Approximate values from a learned model for known or invented materials (not calculations)

ML-DFT (r2SCAN) predicts that intermetallic Mo3Pd (Pm-3n) has a bulk modulus of 265 GPa.
ML-DFT (r2SCAN) predicts that YCo2Cu3 (P6/mmm) has a bulk modulus of 130 GPa.
ML-DFT (r2SCAN) predicts that intermetallic Fe3Co2Ir2 (R-3) has a bulk modulus of 219 GPa.
ML-DFT (r2SCAN) predicts that MgSbTe3IrRu (P-3m1) has a bulk modulus of 94 GPa.
ML-DFT (r2SCAN) gives the magnesium beryllium nitride MgBe5N4 (R3m) a bulk modulus of 197 GPa.
ML-DFT (r2SCAN) gives intermetallic Th15Np3BeCo (P321) a bulk modulus of 56 GPa.
ML-DFT (r2SCAN) gives intermetallic Ba2Zn3PdAu12 (I4/m) a bulk modulus of 95 GPa.
ML-DFT (r2SCAN) predicts that intermetallic Sr2MgW2 (Pc) has a bulk modulus of 37.9 GPa.
ML-DFT (r2SCAN) gives NdCoGe (P4/nmm) a bulk modulus of 73 GPa.
ML-DFT (r2SCAN) gives the barium gold tin germanide BaAuSn2Ge (I4mm) a bulk modulus of 59 GPa.
ML-DFT (r2SCAN) predicts that Sc2NiSi6 (P-3m1) has a bulk modulus of 117 GPa.
ML-DFT (r2SCAN) gives the niobium tungsten sulfide NbWS4 (P-6m2) a bulk modulus of 43.1 GPa.